Estimates for ideal, clean interfaces

Q: What does surrogate r2SCAN+rVV10 give for Ag(111) on NaTaO3(001) (orthorhombic perovskite structure) (remark: this method failed a lab check: a work of adhesion's change between two substrates)?
A: The W_sep is 0.63 J/m2.

Q: What does surrogate r2SCAN+rVV10 give for cubic YZn(100) deposited on orthorhombic Gd3NbO7(010) (remark: this method failed a lab check: work of separation)?
A: The W_sep is 1.43 J/m2.

Task: estimate the surrogate r2SCAN+rVV10 result for monoclinic TaSe3(001) deposited on cubic MgTe2(110) (remark: this method failed a lab check: work of separation).
Answer: W_sep 0.39 J/m2

Q: What does surrogate r2SCAN+rVV10 give for cubic LaSn3(110) deposited on cubic RbBr(100) (remark: this method failed a lab check: work of separation)?
A: The W_sep is 0.36 J/m2.

Q: What does surrogate r2SCAN+rVV10 give for P63/mmc Zr(0001) on P4/mmm MnPt(110)?
A: The W_sep is 4.25 J/m2.

Task: estimate the surrogate r2SCAN+rVV10 result for ε-Ni3N(0001) deposited on trigonal Ag2BaS2(0001) (remark: this method failed a lab check: work of separation).
Answer: W_sep 1.58 J/m2

Q: What does surrogate r2SCAN+rVV10 give for R-3 Pd20Te7(01-12) on Fm-3m Pd(100)?
A: The W_sep is 2.85 J/m2.

Q: What does surrogate r2SCAN+rVV10 give for orthorhombic AuSn4(001) deposited on hexagonal close-packed Os(0001)?
A: The W_sep is 2.7 J/m2.

Q: What does surrogate r2SCAN+rVV10 give for α-Ga(001) deposited on tetragonal TiAl3(001)?
A: The W_sep is 2.9 J/m2.

Task: estimate the surrogate r2SCAN+rVV10 result for Cu3Au-type HfIr3(111) deposited on hexagonal CuS(0001).
Answer: W_sep 2.58 J/m2

Task: estimate the surrogate r2SCAN+rVV10 result for La(111) on ZrO2(110) (polar orthorhombic hafnia structure) (remark: this method failed a lab check: a work of adhesion's change between two substrates).
Answer: W_sep 1.78 J/m2

Q: What does surrogate r2SCAN+rVV10 give for hexagonal Hf5Si3(0001) deposited on rhombohedral CrGeTe3(0001) (remark: this method failed a lab check: work of separation)?
A: The W_sep is 1.69 J/m2.

Task: estimate the surrogate r2SCAN+rVV10 result for cubic Mo3Si(100) deposited on tetragonal FePt(001).
Answer: W_sep 4.47 J/m2

Q: What does surrogate r2SCAN+rVV10 give for B2 SmRh(110) deposited on tetragonal Hf2Si(211)?
A: The W_sep is 3.12 J/m2.

Q: What does surrogate r2SCAN+rVV10 give for γ-Ni(111) deposited on hexagonal close-packed Os(10-11)?
A: The W_sep is 5.44 J/m2.

Task: estimate the surrogate r2SCAN+rVV10 result for P63/mmc Ti2GaN(0001) on Cmce Ba5Sb4(201) (remark: this method failed a lab check: work of separation).
Answer: W_sep 2.04 J/m2